| compound | symmetry | functional | r2SCAN-calculated ε_inf |
|---|---|---|---|
| SrTeO4 | Pbcn | ML-r2SCAN | 3.14 |